# Neural-network predictions for known or invented materials

Q: What does ML-DFT (r2SCAN) give for CsTaWO₆ (space group Ima2, orthorhombic)?
A: The average phonon wavenumber is 343 cm^-1.